Estimates for ideal, clean interfaces

compound; method; remark; W_sep [J m⁻²]
HfRu (110)/K₂Te (110); surrogate r2SCAN+rVV10; this method failed a lab check: work of separation; 1.02
Ti₂AlC (0001)/YH₂ (110); surrogate r2SCAN+rVV10; -; 1.89
P4/mmm FePt(001) on R-3m HgIn(11-20); surrogate r2SCAN+rVV10; -; 2.69
Pt3Sn(111) on RhSi(001) (FeSi structure); surrogate r2SCAN+rVV10; this method has passed no lab check, and failed one on pairs that react; 2.76
Ru₅Si₃ (010)/Cr₃C (011); surrogate r2SCAN+rVV10; -; 5.23
Nb₂GaC (0001)/SnNb₂O₆ (100); surrogate r2SCAN+rVV10; this method failed a lab check: work of separation; 1.58
TaRu (101)/NaTmS₂ (10-14); surrogate r2SCAN+rVV10; this method failed a lab check: work of separation; 1.8
Mg-terminated KMgF₃ (001) with a CuPd (110) overlayer; surrogate r2SCAN+rVV10; this method failed a lab check: a work of adhesion's change between two substrates; 0.6
CoAl (111)/LaOF (101); surrogate r2SCAN+rVV10; this method failed a lab check: work of separation; 1.68
VB (010)/hexagonal La (0001); surrogate r2SCAN+rVV10; -; 2.96
TiSi₂ (010) [Fddd]/Cd (10-10); surrogate r2SCAN+rVV10; -; 1.61
MgGeAs₂ (100)/CuSbS₂ (001); surrogate r2SCAN+rVV10; -; 0.82